La<sub>3</sub>CoRh [C2/m] by ML-r2SCAN -> lowest plasma frequency 1.9 eV
Sc<sub>3</sub>IrGa<sub>3</sub>Si<sub>2</sub> [P-62m] by ML-r2SCAN -> lowest plasma frequency 2.8 eV
Y<sub>2</sub>Pt<sub>4</sub>Al<sub>3</sub>Sn [P-4m2] by ML-r2SCAN -> lowest plasma frequency 2.4 eV
Sc5Si4P [R-3m] by ML-r2SCAN -> lowest plasma frequency 2.5 eV
TbFeB<sub>4</sub> [Pbam] by ML-r2SCAN -> lowest plasma frequency 1.8 eV
HfGa<sub>6</sub>Sn<sub>3</sub>Ru<sub>3</sub> [P4/mmm] by ML-r2SCAN -> lowest plasma frequency 2.8 eV
La<sub>2</sub>PdGa<sub>4</sub>Al<sub>3</sub> [P-4m2] by ML-r2SCAN -> lowest plasma frequency 2.4 eV
NbRhB [Cmcm] by ML-r2SCAN -> lowest plasma frequency 2.7 eV
Sr<sub>3</sub>Ca<sub>4</sub>Ti<sub>2</sub>Cu<sub>4</sub>Rh<sub>2</sub> [P2] by ML-r2SCAN -> lowest plasma frequency 1.4 eV
La2SbNb3Ge4 [P-4m2] by ML-r2SCAN -> lowest plasma frequency 1.8 eV
GaY<sub>3</sub>Zr<sub>2</sub> [P4/mmm] by ML-r2SCAN -> lowest plasma frequency 1.8 eV
Nb<sub>10</sub>Cu<sub>6</sub>Sb<sub>20</sub>Pd<sub>9</sub> [P1] by ML-r2SCAN -> lowest plasma frequency 1.3 eV